Estimates for ideal, clean interfaces

[ML-predicted r²SCAN+rVV10] Co₂FeAl(111) (Fm3̄m) with a Gd₂BiO₂(101) (I4/mmm) overlayer: ideal work of separation (W_sep) = 2.5 J/m2
[ML-predicted r²SCAN+rVV10] Y₂SiO₅(201̄) (C2/c) with a NbRu(110) (P4/mmm) overlayer (remark: this method failed a lab check: work of separation): ideal work of separation (W_sep) = 2.04 J/m2
[ML-predicted r²SCAN+rVV10] Cu₂HgSiTe₄(001) (I4̄2m) with a HfN(100) (Fm3̄m) overlayer (remark: this method failed a lab check: work of separation): ideal work of separation (W_sep) = 1.4 J/m2
[ML-predicted r²SCAN+rVV10] ZnGa₂O₄(100) (Fd3̄m) with a TaRu(110) (P4/mmm) overlayer (remark: this method failed a lab check: work of separation): ideal work of separation (W_sep) = 3.28 J/m2
[ML-predicted r²SCAN+rVV10] Ta₃AlC₂(0001) (P6₃/mmc) with a MoB₂(101̄4) (R3̄m) overlayer: ideal work of separation (W_sep) = 5.1 J/m2
[ML-predicted r²SCAN+rVV10] SrGeTeO₆(112̄0) (P312) with a Ta₂N(0001) (P3̄1m) overlayer (remark: this method failed a lab check: work of separation): ideal work of separation (W_sep) = 5.19 J/m2
[ML-predicted r²SCAN+rVV10] RbBr(100) (Fm3̄m) with a K₂PtCl₄(201) (P4/mmm) overlayer: ideal work of separation (W_sep) = 0.2 J/m2
[ML-predicted r²SCAN+rVV10] I41/a CaWO4(101) on C2/c BiVO4(11-1): ideal work of separation (W_sep) = 1.49 J/m2
[ML-predicted r²SCAN+rVV10] Na(110)/Na₂O(111) (antifluorite structure) (remark: this method failed a lab check: a work of adhesion's change between two substrates): separation work = 0.28 J/m2
[ML-predicted r²SCAN+rVV10] BeO(101̄0) (P6₃mc) with a Nb₃Au(100) (Pm3̄n) overlayer (remark: this method failed a lab check: work of separation): ideal work of separation (W_sep) = 1.34 J/m2
[ML-predicted r²SCAN+rVV10] R-3m Bi(01-12) on Fm-3m Rb2Se(111) (remark: this method failed a lab check: work of separation): ideal work of separation (W_sep) = 0.25 J/m2
[ML-predicted r²SCAN+rVV10] GaSb(100) (F4̄3m) with a RbSmO₂(0001) (R3̄m) overlayer: ideal work of separation (W_sep) = 0.41 J/m2
[ML-predicted r²SCAN+rVV10] WN(101̄2) (P6̄m2) with a Ni₂Ge(100) (Pnma) overlayer: ideal work of separation (W_sep) = 3.88 J/m2
[ML-predicted r²SCAN+rVV10] Na(100) (Im3̄m) with a Ta₂C(011̄1) (P3̄m1) overlayer: ideal work of separation (W_sep) = 1.1 J/m2
[ML-predicted r²SCAN+rVV10] I41md NbAs(001) on I4/m Nb5Se4(110): ideal work of separation (W_sep) = 2.9 J/m2
[ML-predicted r²SCAN+rVV10] Ho₂O₂Se(0001) (P3̄m1) with a TmIn₃(100) (Pm3̄m) overlayer (remark: this method failed a lab check: work of separation): ideal work of separation (W_sep) = 1.2 J/m2
[ML-predicted r²SCAN+rVV10] Pm-3m VTc(110) on P3121 GeO2(10-10) (remark: this method failed a lab check: work of separation): ideal work of separation (W_sep) = 3.3 J/m2
[ML-predicted r²SCAN+rVV10] CoB(110) (Pnma) with a TaB(010) (Cmcm) overlayer: ideal work of separation (W_sep) = 5.53 J/m2
[ML-predicted r²SCAN+rVV10] Pt₃Sn(111)/TaN(001) (rock salt structure) (remark: this method has passed no lab check, and failed one on pairs that react): separation work = 3.07 J/m2
[ML-predicted r²SCAN+rVV10] LuTaO₄(010) (P2/c) with a ZnS(110) (F4̄3m) overlayer: ideal work of separation (W_sep) = 0.48 J/m2
[ML-predicted r²SCAN+rVV10] SrF₂(110) (Fm3̄m) with a RuAl₂(001) (Fddd) overlayer: ideal work of separation (W_sep) = 0.59 J/m2
[ML-predicted r²SCAN+rVV10] Rh(111)/B-terminated Mo₂B(001) (CuAl2 structure) (remark: this method has passed no lab check, and failed one on pairs that react): separation work = 5 J/m2
[ML-predicted r²SCAN+rVV10] CoSi₂(110) (Fm3̄m) with a TiO(001) (C2/m) overlayer: ideal work of separation (W_sep) = 2.5 J/m2
[ML-predicted r²SCAN+rVV10] Sr₃P₂O₈(011̄2) (R3̄m) with a Nb₅Ge₃(110) (I4/mcm) overlayer (remark: this method failed a lab check: work of separation): ideal work of separation (W_sep) = 1.56 J/m2